ML-r2SCAN gives monoclinic Be₂Ge₂AsP₃ [C2] (T = 300 K) a lattice thermal conductivity without isotope scattering of 57 W/(m·K).

ML-r2SCAN gives rhombohedral BaSnGeSbP [R3m] an isotropic average of the lattice thermal conductivity tensor at 300 K without isotopic disorder (phonon Boltzmann equation, r2SCAN meta-GGA) of 2.57 W/(m·K).

ML-r2SCAN+rVV10 gives HgCd4S5 [I4mm] an isotropic average of the lattice thermal conductivity tensor at 300 K without isotopic disorder (phonon Boltzmann equation, r2SCAN meta-GGA) of 1.66 W/(m·K).

ML-r2SCAN gives monoclinic CoTlAlAs₂Se [Cm] (temperature: 300) an isotropic average of the lattice thermal conductivity tensor at 300 K without isotopic disorder (phonon Boltzmann equation, r2SCAN meta-GGA) of 3.5 W/(m·K).

ML-r2SCAN gives rhombohedral KScSeTe [R3m] (T = 300 K) a lattice thermal conductivity without isotope scattering of 2.98 W/(m·K).

ML-r2SCAN+rVV10 gives orthorhombic SrPbS₂ [Pca2₁] (T = 300 K) a lattice thermal conductivity without isotope scattering of 1.91 W/(m·K).

ML-r2SCAN+U gives monoclinic HgMo₃F₁₂ [Pc] (T = 300 K) a lattice thermal conductivity without isotope scattering of 0.89 W/(m·K).

ML-r2SCAN predicts that NaLuSe2S6 [P-1] (at 300 K) has a lattice thermal conductivity without isotope scattering of 0.79 W/(m·K).

ML-r2SCAN+rVV10 gives CuGaSiTe2Se2 [Cc] (at 300 K) a lattice thermal conductivity without isotope scattering of 5.2 W/(m·K).

ML-r2SCAN gives orthorhombic vanadium(II) phosphate [Cmce] an isotropic average of the lattice thermal conductivity tensor at 300 K without isotopic disorder (phonon Boltzmann equation, r2SCAN meta-GGA) of 17.6 W/(m·K).

ML-r2SCAN+rVV10 gives CdSe [P63mc] (at 300 K) a lattice thermal conductivity without isotope scattering of 5.2 W/(m·K).

ML-r2SCAN gives orthorhombic Lu₂MnO₄ [Pbca] (temperature: 300) an isotropic average of the lattice thermal conductivity tensor at 300 K without isotopic disorder (phonon Boltzmann equation, r2SCAN meta-GGA) of 5.2 W/(m·K).